Within ML-r²SCAN, B5Te6 [I-42m, no. 121] is found to have a ΔH_f of 0.19 eV/atom.